{"formula": "AlP1−xSbx (x = 0.75)/In0.5625Ga0.4375As0.875Sb0.125, coherently strained to (001)-oriented In0.875Al0.125As", "xc": "ML-HSE06 + SOC", "remark": "this method failed a lab check", "electron barrier from AlP0.25Sb0.75 into In0.5625Ga0.4375As0.875Sb0.125 [eV]": -0.95}
{"formula": "AcH2Pb (001)", "sg": "Pmma", "xc": "ML-RPBE", "RPBE adsorption energy of N [eV]": 0.21}
{"formula": "InxAl1−xP (x = 0.9375)/In0.8125Al0.1875As0.875P0.125, coherently strained to (001)-oriented CdSe", "xc": "ML-HSE06 + SOC", "remark": "this method failed a lab check", "electron barrier from In0.9375Al0.0625P into In0.8125Al0.1875As0.875P0.125 [eV]": -0.24}
{"formula": "CsKNpO4", "sg": "I4mm", "case": "(103) surface", "xc": "ML-r2SCAN", "ionization potential (IP) [eV]": 3.77}
{"formula": "YZrRe2Os2", "sg": "P6mm", "xc": "ML-r2SCAN", "bulk modulus B [GPa]": 240}
{"formula": "ThW2Ge2 (103)", "sg": "I4/mmm", "xc": "ML-RPBE", "RPBE adsorption energy of H [eV]": -0.46}
{"formula": "Mg2Sn2Sb3P", "sg": "C2", "xc": "ML-r2SCAN+rVV10", "estimated band gap [eV]": 0.82}
{"formula": "Li4Rh", "sg": "I4/m", "xc": "ML-r2SCAN", "electrical resistivity at 300 K [μΩ cm]": 16.4}
{"formula": "P4/nmm BiOBr(001) on P212121 As2O5(100)", "xc": "ML-r2SCAN+rVV10", "remark": "this method failed a lab check", "work of separation [J m⁻²]": 0.25}
{"formula": "BaxPb1−xHfO3 (x = 0.5)/BaxSr1−xHfO3 (x = 0.5), coherently strained to (001)-oriented BaSnO3", "xc": "an ML model of a dielectric-dependent hybrid + SOC", "remark": "this method failed a lab check", "hole barrier from Ba0.5Pb0.5HfO3 into Ba0.5Sr0.5HfO3 [eV]": 0.84}
{"formula": "HoRuGe", "sg": "P4/nmm", "xc": "ML-r2SCAN", "electrical resistivity at 300 K [μΩ cm]": 51}
{"formula": "MgBeO2", "sg": "P63mc", "case": "N on O's site", "xc": "ML-r2SCAN with HSE06 band edges", "remark": "further charges may be stable", "E(0/−1) - E_VBM [eV]": 2.75}